Learned estimates of DFT results for known or invented materials (not first-principles results):

ML-r2SCAN shifted to the HSE06 gap predicts that tin calcium chromium oxide (SnCaCr<sub>2</sub>O<sub>8</sub>) (space group P-3m1) has a predicted offset of the absorption onset above the band gap of 0.14 eV.
ML-r2SCAN shifted to the HSE06 gap gives Al3RhO7 (space group Cmcm) a predicted offset of the absorption onset above the band gap of 0.08 eV.
ML-r2SCAN shifted to the HSE06 gap with spin–orbit coupling predicts that potassium gallium chloride (KGaCl<sub>4</sub>) (space group Pnma) has a predicted offset of the absorption onset above the band gap of 0.11 eV.
ML-r2SCAN+rVV10 shifted to the HSE06 gap predicts that C<sub>3</sub>H<sub>2</sub>PbI<sub>3</sub>O<sub>2</sub> (space group P2<sub>1</sub>/m) has a predicted offset of the absorption onset above the band gap of 0.14 eV.
ML-r2SCAN shifted to the HSE06 gap gives RhGeS (space group P2<sub>1</sub>) a predicted offset of the absorption onset above the band gap of 0.24 eV.
ML-r2SCAN+rVV10 shifted to the HSE06 gap predicts that ZnIn2Cl2F2 (space group C2/m) has a predicted offset of the absorption onset above the band gap of 0.26 eV.
ML-r2SCAN+rVV10 shifted to the HSE06 gap gives potassium copper chloride (KCuCl<sub>3</sub>) (space group P4<sub>2</sub>/mbc) a predicted offset of the absorption onset above the band gap of 0.10 eV.
ML-r2SCAN+U shifted to the HSE06 gap predicts that indium chromium niobium oxide (InCr<sub>2</sub>NbO<sub>6</sub>) (space group R3) has a predicted offset of the absorption onset above the band gap of 0.15 eV.
ML-r2SCAN+rVV10 shifted to the HSE06 gap gives radium chloride (RaCl<sub>2</sub>) (space group P-62m) a predicted offset of the absorption onset above the band gap of 0.33 eV.
ML-r2SCAN+rVV10 shifted to the HSE06 gap predicts that KAs<sub>4</sub>O<sub>6</sub>(N<sub>3</sub>) (space group P6/mmm) has a predicted offset of the absorption onset above the band gap of 0.42 eV.
ML-r2SCAN shifted to the HSE06 gap with spin–orbit coupling predicts that Mg2TaNi3Bi3 (space group Cc) has a predicted offset of the absorption onset above the band gap of 0.21 eV.
ML-r2SCAN+U shifted to the HSE06 gap predicts that K8Mn4MoW3O24 (space group P21/c) has a predicted offset of the absorption onset above the band gap of 0.15 eV.
ML-r2SCAN shifted to the HSE06 gap with spin–orbit coupling predicts that AgInGeS4 (space group I-4) has a predicted offset of the absorption onset above the band gap of 0.11 eV.
ML-r2SCAN+rVV10 shifted to the HSE06 gap predicts that Cs<sub>3</sub>AsS<sub>3</sub> (space group C2/m) has a predicted offset of the absorption onset above the band gap of 0.10 eV.
ML-r2SCAN shifted to the HSE06 gap predicts that KGd(NH<sub>2</sub>)<sub>4</sub> (space group Cc) has a predicted offset of the absorption onset above the band gap of 0.14 eV.
ML-r2SCAN+rVV10 shifted to the HSE06 gap gives C<sub>12</sub>H<sub>14</sub>N<sub>4</sub>O<sub>6</sub>Ca (space group P-1) a predicted offset of the absorption onset above the band gap of 0.05 eV.
ML-r2SCAN shifted to the HSE06 gap gives NaEuPS4 (space group Cmcm) a predicted offset of the absorption onset above the band gap of 0.08 eV.
ML-r2SCAN+U+rVV10 shifted to the HSE06 gap predicts that SnMnInCl5 (space group C2/c) has a predicted offset of the absorption onset above the band gap of 0.14 eV.
ML-r2SCAN+rVV10 shifted to the HSE06 gap predicts that C<sub>11</sub>H<sub>10</sub>F<sub>2</sub>O<sub>2</sub> (space group P-1) has a predicted offset of the absorption onset above the band gap of 0.05 eV.
ML-r2SCAN+rVV10 shifted to the HSE06 gap gives RbAgMnCl6 (space group C2) a predicted offset of the absorption onset above the band gap of 0.05 eV.
ML-r2SCAN+rVV10 shifted to the HSE06 gap gives C<sub>14</sub>H<sub>18</sub>N<sub>4</sub> (space group Pc) a predicted offset of the absorption onset above the band gap of 0.07 eV.
ML-r2SCAN+U shifted to the HSE06 gap gives Ti<sub>3</sub>AlCo<sub>4</sub>Bi<sub>8</sub>O<sub>24</sub> (space group Pm) a predicted offset of the absorption onset above the band gap of 0.61 eV.
ML-r2SCAN shifted to the HSE06 gap gives Li4RuSbO6 (space group C2) a predicted offset of the absorption onset above the band gap of 0.06 eV.
ML-r2SCAN shifted to the HSE06 gap gives SrHNbO4 (space group P1) a predicted offset of the absorption onset above the band gap of 0.14 eV.